* Ta2VC3 [C2/m], (20-3) surface: an ML model of the study of adsorption in HSE06+D4 (starting from r2SCAN's structures) ΔE_ads of N (HSE06-D4) -0.12 eV
* V3W [Fm-3m]: ML-r2SCAN meta-GGA α_V/3 at 300 K 7.1 10⁻⁶/K
* Sc5Mn4 [P41212], (110) surface: ML-RPBE RPBE ΔE_ads(*H) -0.87 eV
* Zr5Ir2In4 [Pbam]: ML-r2SCAN meta-GGA E_form -0.66 eV per atom
* Ru(0001) on MoSi-ended Mo3Si(001) (A15 structure): ML-r2SCAN+rVV10 (remark: this method failed a lab check) separation work 4.69 J/m2
* C10H14GeN6O4 [C2/c], (001) surface: ML-r2SCAN+rVV10 valence band maximum below the vacuum level 5.84 eV
* CsHf4O7N [P4_2/m]: ML-r2SCAN meta-GGA static k value 16.1
* a-Se-Sb-As (14 at.% Sb and 8 at.% As, balance Se): an ML model of a learned potential density ρ 4.59 g cm⁻³
* CaScGa [Pnma]: ML-r2SCAN+rVV10 E_form -0.49 eV per atom
* 1L MoS2 on a Pd(110) electrode: ML-r2SCAN+rVV10 unrelaxed work of adhesion 1.66 J/m2
* MnTiTaO6 [P4_2nm]: ML-r2SCAN+U shear modulus G 98 GPa
* amorphous boron silicon zirconium aluminum oxide (B0.33Si0.31Zr0.19Al0.17O1.75): ML-r2SCAN with HSE06's shift (remark: a learned potential made the glass; this method failed a lab check) predicted Tauc optical gap 5.84 eV